All values below are estimates from a machine-learned model of what the named method would give, not calculations or measurements. Some random noise has been added.

The ML-estimated r2SCAN number for the work of separation (relaxed, with the impurity staying on whichever surface gives the lower energy) of W(110)/Hf-ended orthorhombic perovskite-type SrHfO3(101) with 1.5e14 atoms/cm² of Mn between film and substrate (remark: not checked against measurements) is about 1.8 J/m2.
Checked the ML-estimated r2SCAN interface segregation energy (lowest-energy interface site minus semiconductor bulk site) for Te substituting for Si at an interface site in the Lu5Si3 (relaxed from COD 7222809)/Si(001) stack (remark: an idealized interface) and got -2.1 eV.
System: a single Pt atom replacing Ge and a single Cu atom replacing Si in adjacent positions in the SiGe (F-43m) lattice; functional: ML-estimated HSE06; neutral-pair binding energy: 0.5 eV.
For a system consisting of a single Zn interstitial and substitutional Ca on the Si site in adjacent positions in the silicon lattice, the ML-estimated HSE06 pair stabilization energy (energy saved by combining two neutral defects into a neutral complex) is about 2.6 eV.
For Ni on the Si sublattice immediately neighbouring a single O interstitial in Si (Fd-3m), ML-estimated HSE06 gives the neutral binding energy (referenced to the two isolated neutral defects, positive if pairing is favoured) as -0.1 eV.
In ML-estimated r2SCAN, the segregation energy (minimum dopant energy over interface sites minus its energy within the semiconductor) associated with one Al atom in place of a host Si atom at the Ti3Pt5/Si(110) interface (remark: an idealized interface) is -1.7 eV.
The predicted work of separation after relaxation for rutile-type TiO2(110) covered first with C at a dose of 3.9e14 cm^-2 and then with Pd(001) (remark: this method failed a lab check: a work of adhesion's change between two substrates), using ML-estimated r2SCAN+rVV10, is 1.08 J/m².
Within the ML-estimated HSE06 approximation, the trapping energy (energy released when the neutral cluster binds one more neutral interstitial) for Ge (Fd-3m) containing an extra Cl atom between lattice sites attached to a cluster of three Ga substituted next to a vacancy takes the value about 4.25 eV.
The neutral-pair binding energy (positive when the pair is more stable than its separate neutral parts) for the nearest-neighbour configuration of Mg substituting for Hf and a single Na interstitial in HfSiO4, according to ML-estimated HSE06, is 6.88 eV.
Going by ML-estimated HSE06, the binding energy (neutral pair relative to its separate neutral parts, positive if bound) for the 1NN complex of substitutional Na with a substitutional Li atom in silicon should be about 2.49 eV.
With the ML-estimated r2SCAN functional, the bulk-to-interface segregation energy for H at an interstitial site at an interface site in the LaGe/Si(111) stack (remark: an idealized interface) works out to -1.6 eV.
Using ML-estimated HSE06, we find that the association energy (energy released on pairing, with all species neutral) for the nearest-neighbour configuration of Hf at a site normally held by Ti and substitutional Sb on the O site in rutile TiO2 is about 0.5 eV.
For Ge containing an interstitial Cl atom and an interstitial Pd atom as nearest neighbours, ML-estimated HSE06 gives the complex binding energy (sum of the two neutral formation energies minus that of the neutral pair) as 0.8 eV.
Checked the ML-estimated r2SCAN+rVV10 relaxed adhesion energy (work per area to split the interface, minimized over which surface keeps the impurity) for Ta(110) bonded to ZrO2(001) (tetragonal zirconia structure) with 11.6 atoms/nm² of S in between (remark: this method failed a lab check: a work of adhesion's change between two substrates) and got about 0.4 J/m².
The pair binding energy for the first-neighbour pair formed by Mo substituting for In and Na occupying one Ga site in In0.5Ga0.5As, with In and Ga in alternate (001) planes (the real alloy is mostly random) (remark: all defects neutral), according to ML-estimated HSE06, is 1.1 eV.
At the ML-estimated r2SCAN level, the work of separation after relaxation for a layer of Ta(110) on a substrate of rock salt-type ZrN(001) with a sheet density of 1.3e15 O atoms per cm² sandwiched between them (remark: not checked against measurements) is about 2.0 J/m².
ML-estimated r2SCAN | the Sn_Si substitutional defect at the Sn (white tin)/Si(111) interface (remark: an idealized interface) | bulk-to-interface transfer energy (dopant energy at the best interface site minus that in the semiconductor) | about -0.76 eV
